Estimates for ideal, clean interfaces

1. half-Heusler yttrium platinum antimonide (110) covered by B2 YbIn(110): ML-r²SCAN+rVV10 (remark: this method failed a lab check: work of separation) ideal work of separation 1.99 J m-2
2. PbFCl-type lanthanum fluorosulfide (001) covered by orthorhombic scandium monogermanide (001): ML-r²SCAN+rVV10 (remark: this method failed a lab check: work of separation) ideal work of separation 0.93 J m-2
3. orthorhombic niobium monoboride (001) covered by tetragonal CuAu(101): ML-r²SCAN+rVV10 ideal work of separation 3.46 J m-2
4. beryllium(0001) on a niobium monoxide-structured niobium monoxide (110) substrate: ML-r²SCAN+rVV10 (remark: this method has passed no lab check, and failed one on pairs that react) ideal work of separation 2.89 J m-2
5. tetragonal Ga2AsP(001) [zincblende (100)] covered by cubic zinc aluminate (100): ML-r²SCAN+rVV10 ideal work of separation 2.1 J m-2
6. Pm-3m MgAg(110) on I41/amd Sn(101): ML-r²SCAN+rVV10 ideal work of separation 1.44 J m-2
7. hexagonal cadmium selenide (10-10) covered by tetragonal titanium aluminide (101): ML-r²SCAN+rVV10 (remark: this method failed a lab check: work of separation) ideal work of separation 1.36 J m-2
8. calcium(001) on a MnP-structured platinum silicide (011) substrate: ML-r²SCAN+rVV10 (remark: this method has passed no lab check, and failed one on pairs that react) ideal work of separation 2.46 J m-2